Surrogate-model predictions for real and hypothetical materials (not first-principles results)

| compound | symmetry | case | functional | remark | result |
|---|---|---|---|---|---|
| ReTeS | F-43m | for T = 300 K | ML-DFT-r2SCAN | - | isotopically pure lattice thermal conductivity 13.0 W/m-K |
| BaLaCuTe3 | Cmcm | (130) surface | ML-r2SCAN+rVV10 | - | γ_surf 0.46 J m-2 |
| melt-quenched amorphous Ta0.42As0.12Te0.46 | - | - | ML-r2SCAN+rVV10 | a learned potential made the glass | density (d) 9.09 g/cm3 |
| BL AlS2 | - | - | ML-r2SCAN+rVV10 | this method failed a lab check | ideal work of separation 0.283 J m-2 |
| KV2O5 | C2/m | - | ML-r2SCANh | - | total (electronic + ionic) dielectric constant 11.9 |
| LaMgSi | P4/nmm | (001) surface | ML-DFT-r2SCAN | - | work function 2.39 eV |
| BaFe2O3(OH)2·9H2O | P-1 | - | ML-r2SCAN+rVV10 | - | bulk modulus 31.3 GPa |
| Sr(111) deposited on Al2O3(01−12) (corundum structure) | - | - | ML-r2SCAN+rVV10 with HSE06 band edges | - | Schottky barrier to the conduction band 2.84 eV |
| Fd-3m LaMg2(111) on P-3m1 Mg3Sb2(01-11), fit 3 | - | - | ML-r2SCAN+rVV10 | this method failed a lab check | work of separation W_sep 1.31 J m-2 |
| LuAlSeS2 | R3m | - | ML-DFT-r2SCAN | - | estimated bandgap 2.29 eV |
| Zn2(BO3)Br | R-3c | - | ML-DFT-r2SCAN | - | effective hole mass 3.07 m0 |
| CaAg(001) (Cmcm)/Lu2SiO5(10-1) (C2/c) interface, lattice match 2 | - | - | ML-r2SCAN+rVV10 | this method failed a lab check | work of separation W_sep 1.17 J m-2 |